Machine-learning estimates, not calculations

estimated r²SCAN+rVV10 gives the Mo(110)/IrSi(101) interface a W_sep of 4.48 J/m2.
estimated r²SCAN+rVV10 gives the Tl(10-10)/Ta2O5(100) interface (remark: this method failed a lab check: work of separation) a W_sep of 0.52 J/m2.
estimated r²SCAN+rVV10 gives the CuTe(001)/Co2FeAl(100) interface a W_sep of 2.02 J/m2.
estimated r²SCAN+rVV10 predicts that the MnGa(001)/tetragonal MoO2(100) interface has a W_sep of 2.86 J/m2.
estimated r²SCAN+rVV10 predicts that the hexagonal NbN(10-10)/PbZrO3(001) interface (remark: this method failed a lab check: work of separation) has a W_sep of 1.85 J/m2.
estimated r²SCAN+rVV10 predicts that Fm-3m Ag(100) on Fd-3m SrPd2(100) has a W_sep of 2.31 J/m2.
estimated r²SCAN+rVV10 predicts that the ScB2(10-11)/WSi2(110) interface has a W_sep of 3.53 J/m2.
estimated r²SCAN+rVV10 gives the TiC(100)/ThN(100) interface a W_sep of 2.04 J/m2.